ML estimates for possibly hypothetical materials.

Calculations on Se dissolved in Au at 600 K with ML-DFT-r2SCAN yield a free energy of solute segregation to grain boundaries of -0.47 eV.
With ML-DFT-r2SCAN, we obtain for Mn in hcp Co at 400 K a free energy of solute segregation to grain boundaries of -0.23 eV.
Calculations on I dissolved in Al at 650 K with ML-DFT-r2SCAN yield a free energy of solute segregation to grain boundaries of -1.78 eV.
With ML-DFT-r2SCAN, we obtain for Nb dissolved in Mo at 800 K a free energy of solute segregation to grain boundaries of -0.11 eV.
Calculations on the Cd impurity in HCP Co at T = 650 K with ML-DFT-r2SCAN yield a free energy of solute segregation to grain boundaries of -0.58 eV.
Calculations on Al in Mo at 850 K with ML-DFT-r2SCAN yield a free energy of solute segregation to grain boundaries of -0.22 eV.
With ML-DFT-r2SCAN, we obtain for Li dissolved in Ti at 850 K a free energy of solute segregation to grain boundaries of -0.15 eV.
With ML-DFT-r2SCAN, we obtain for As dissolved in Cu at 500 K a free energy of solute segregation to grain boundaries of -0.62 eV.